Rough figures, taken from calculations and perturbed at random.

Estimated activation barrier for 3D migration (upper bound) for migration of the argon interstitial in orthorhombic yttrium fluoride (charge state 0) (remark: In r2SCAN another form that isn't compact lies up to 0.2 eV below the one that the barrier counts from) (approximate r²SCAN): 1.5 eV.
Method: approximate r²SCAN; property: metastable acceptor level (0/1-) above Ev; structure: a defect pair of a boron-on-aluminum substitution and an interstitial hydrogen atom in wurtzite aluminum nitride (P6₃mc); value: 2.72 eV.
Method: approximate r2SCAN+rVV10 with HSE06 band edges; property: ΔEv (ZrS₂ relative to Mo₀.₂₅W₀.₇₅S₂); structure: the Mo₀.₂₅W₀.₇₅S₂/ZrS₂ vdW heterojunction (remark: this method failed a lab check: barrier for holes); value: -1.2 eV.
The approximate HSE06 number for the pair binding energy for Fermi level at the host's own trapped hole's level (> 0 is attractive) of C on O's site next to Mg on In's site in bixbyite In2O3 (Ia-3) (remark: C_O–Mg_In(+5) may not be converged; C_O(+6) may not be converged; the host may rearrange around Mg_In(+1)) is about 2.7 eV.
